The following values are all machine-learning estimates of the named functional's results, rather than calculations or measurements. Some random noise has been added.

If estimated HSE06 is used for an added Au atom on top of the layer directly beside substitutional P on the S site in monolayer WS2, the resulting pair dissociation energy (energy needed to split the neutral pair into isolated neutral defects) is 2.23 eV.
The estimated HSE06 functional places the association energy (energy released on pairing, with all species neutral) for interstitial Cl trapped at a single Mg vacancy in MgO (Fm-3m) at 4.4 eV.
Method: estimated HSE06; property: binding energy; structure: a defect pair in zircon, ZrSiO4 with As occupying one Zr site next to interstitial F (remark: all defects neutral); value: 3.98 eV.
Note that the estimated HSE06 binding energy (cost of moving the two defects far apart, all species neutral) for substitutional Ga on the La site with substitutional Cr on the Al site as its nearest neighbour in LaAlO3 (R-3c) is about 0.53 eV.
Note that the estimated HSE06 binding energy (cost of moving the two defects far apart, all species neutral) for Ni at a site normally held by Ca directly beside a single Br atom replacing F in fluorite CaF2 is 0.87 eV.
With the estimated HSE06 functional, the pair binding energy (energy of the isolated neutral defects minus that of the neutral pair) for the nearest-neighbour configuration of one Ca atom in place of a host Al atom and interstitial S in θ-Al2O3 works out to 1.65 eV.
If estimated HSE06 is used for a single Na atom replacing Ti and substitutional Cr on the Ti site on neighbouring sites in rutile TiO2, the resulting binding energy (drop in energy from two distant neutral defects to one neutral pair) is about 1.9 eV.
Estimated defect-pair binding energy for a defect pair in Sc2O3 (Ia-3) with the Br-on-O substitution next to one Au atom in an interstitial position (remark: all defects neutral) (estimated HSE06): 2.24 eV.
The pairing energy (isolated neutral defects minus neutral pair, positive if bound) that estimated HSE06 assigns to the O_Sb substitutional defect paired with Ti at an interstitial site at nearest-neighbour distance in zinc-blende GaSb is 2.3 eV.
Within the estimated HSE06 approximation, the pairwise binding energy for the nearest-neighbour pair of a single Sc interstitial and the Pd interstitial in ZnO (P63mc) (remark: all defects neutral) takes the value 2.04 eV.
We consider a defect pair in wurtzite AlN with one Y atom in place of a host Al atom next to one vanadium atom in an interstitial position, for which the estimated HSE06 complex binding energy (sum of the two neutral formation energies minus that of the neutral pair) is about 0.85 eV.
